Estimates, from a fitted model

Columns: ML-estimated energy of formation [eV per atom]; ML-estimated bulk modulus [GPa]; ML-estimated average atomic volume [Å³ per atom]; ML-estimated thermal conductivity [W/(m K)]
ZrCd2: -0.22, 88, 21.0, 21
Lu4As3Fe3S2O16: -2.28, 88, 13.94, 2.0
FeF3H12O6: -1.30, 26.6, 8.61, 1.9
PbV6S8: -1.07, 90, 16.85, 2.3
LuLiRb2Cl6: -2.44, 23.6, 27.2, 0.9
HfF2: -3.06, 101, 12.95, 6.8
Sr8Zn7: -0.18, 25.0, 32.6, 25
PrSeBr: -2.23, 40.2, 29.5, 0.9
WSiO4: -2.48, 170, 10.67, 9
RbAsO3: -1.78, 28.2, 17.48, 2.2
SnLi8Te6: -0.94, 23.0, 25.4, 1.4
GeSn2: 0.01, 54, 29.9, 8
AgIO2F2: -0.85, 27.4, 15.74, 0.43
TmO: -3.13, 152, 13.49, 24
WPSi: -0.43, 214, 14.21, 23
AlCa: -0.30, 40.4, 26.8, 32
AsNO: -0.47, 39.4, 14.89, 12
Se0.95Te0.05: 0.02, 15.5, 27.7, 1.0
TmBa3H9: -0.62, 37.8, 15.44, 2.4
O3Zr2: -3.36, 182, 12.23, 9
W12V: -0.02, 305, 15.62, 110
H5Ho3: -0.75, 86, 12.42, 38
Cd3Pd2: -0.41, 100, 18.46, 90
CdDy2O4: -3.15, 137, 14.87, 3.4